Estimates from a network trained on simulations (not simulated directly):

ML-DFT (r2SCAN) run on Sc4Ge3As4Te [Pmm2] finished: ΔEf = -0.90 eV per atom
ML-r2SCAN+rVV10 run on monoclinic CaMg6Sc2Se10 [C2, monoclinic] finished: estimated energy band gap = 2.06 eV